Compound  Space group  System  Theory  Lattice thermal conductivity including grain-boundary scattering (100 nm grains) [W/mK]
CdGa₂Se₃Te  P1, No. 1  temp. 300 K  ML-r2SCAN+rVV10  2.2
SnO (tin monoxide)  Pmn2₁, No. 31  temp. 300 K  ML-r2SCAN+rVV10  6
CuO₆S₂Sr  C2/c, No. 15  temp. 300 K  ML-DFT-r2SCAN  1.8
Sn3Ti2O7  Cmc21  at 300 K  ML-DFT-r2SCAN  1.5